# Values estimated by a neural network for known or invented materials

Formula & Symmetry & System & Theory & Remark & Result \\
\hline
a-Al₂O₃ with a NbOs metal gate & - & - & ML-r2SCAN & a learned potential made the glass & unrelaxed W_sep 2.68 J m-2 \\
monoclinic Zn₃Pd₂P₄(001) & C2/m & - & ML-r2SCAN & - & work function Φ 4.84 eV \\
triclinic Sc₄Zr₅C₈(100) & P1̄ & - & ML-r2SCAN & - & surface energy σ 1.47 J m-2 \\
hexagonal indium & P6₃/mmc & isolated Te impurity & ML-r2SCAN & - & solution energy E_sol (elemental solute reference) 0.09 eV \\
tetragonal AlZr₂O₄(AsO₄) & I4̄ & - & ML-r2SCAN & - & static dielectric constant 18.6 \\
orthorhombic Ba₃Al₂GaBi₃O₁₂ & Cmm2 & - & ML-r2SCAN & - & modulus of rigidity 36.0 GPa \\
amorphous Al54Mo24Nb14Si8 oxide & - & - & ML-r2SCAN+rVV10 & a learned potential made the glass & mass density (ρ) 3.96 g/cm³ \\
orthorhombic CuNbCO₅ & Pbca & - & ML-r2SCAN+rVV10 & - & predicted Eg 1.09 eV \\
monoclinic Cs₃RbSnO₄ & P2₁/c & - & ML-r2SCAN & - & modulus of rigidity 11.0 GPa \\
Te₅₁As₂₃Ge₁₇Si₉ glass & - & - & ML-r2SCAN+D3 & a learned potential made the glass & predicted bandgap without tail states 1.08 eV \\
YPt2 on α-Ga2O3(11-20) & - & - & ML-r2SCAN with HSE06 band edges & this method failed a lab check & electron barrier height 0.84 eV \\
monoclinic Tl₂SmP₂S₇ & C2/c & - & ML-r2SCAN+rVV10 & - & E_f -0.90 eV atom⁻¹ \\